Within ML-r2SCAN+rVV10, bilayer MnSb2F12 (remark: this method failed a lab check) is found to have a work of separation W_sep of 0.279 J/m^2.
ZrSc₃N₄ (P6₃/mmc) was studied in ML-DFT (r2SCAN), where its ΔH_f equals -2.12 eV atom⁻¹.
amorphous B39W30Ca17Cr14 was studied in ML-DFT (r2SCAN) (remark: a learned potential made the glass), where its ρ equals 8.11 g/cm3.
Sr₅N₃ (334) (Cmcm) was studied in ML-r2SCAN+rVV10, where its surface energy γ equals 0.64 J/m^2.
Within ML-DFT (r2SCAN), a single palladium impurity atom in Ni (nickel) (P6₃/mmc) is found to have a solution energy relative to the elemental solute of 0.26 eV.
Within ML-r2SCAN+rVV10 with HSE06 band edges, monolayer phosphorene in contact with CoSi₂(111) (remark: this method failed a lab check) is found to have a Φ_Bn of 0.56 eV.
A neutral Po vacancy in Rb2PoSe4 (C2/m) (Po-rich) was studied in ML-r2SCAN+rVV10, where its energy of formation equals 1.45 eV.
ScPtSb(110) (F-43m) on top of Y₂GeO₅(20-1) (C2/c) was studied in ML-r2SCAN+rVV10 with HSE06 band edges, where its valence band offset ΔE_v (positive if lower in Y₂GeO₅) equals 4.40 eV.
Within ML-r2SCAN+U, ordered Sr₀.₅Ca₁.₅CoPtO₆ (Pm) is found to have a ΔH_f of -1.87 eV atom⁻¹.
monolayer Bi₂Te₃ in contact with Sn(100) was studied in ML-r2SCAN+rVV10, where its ideal work of separation (unrelaxed) equals 0.40 J/m^2.
Within ML-hybrid DFT (HSE06), a vanadium-on-Al substitution in MnAl₆Sn₃PbO₁₅ (P1) (remark: further charges may be stable) is found to have a (+1/0) charge transition level above the VBM of 1.14 eV.
NaInSiSe₄ (I-4) (300 K) was studied in ML-r2SCAN+rVV10, where its κ_lat without phonon-isotope scattering equals 1.05 W/m·K.
Within ML-r2SCAN with HSE06 band edges, the Ta₅As₄/diamond(100) contact (remark: this method failed a lab check) is found to have a Φ_Bn of 4.09 eV.
Within ML-hybrid DFT (HSE06), the (0001) surface of Zn3Ga2N4 (P63/mmc) (from the bulk band edges) is found to have an IP of 4.67 eV.
Within ML-DFT (r2SCAN), IrBiSe (Pmn2₁) is found to have a m_e* of 0.43 m0.
A Li vacancy defect (Vac_Li) in Li₇AsO₆ (R3) was studied in ML-r2SCAN with HSE06 band edges (remark: further charges may be stable), where its (0/-1) charge transition level above the VBM equals 1.58 eV.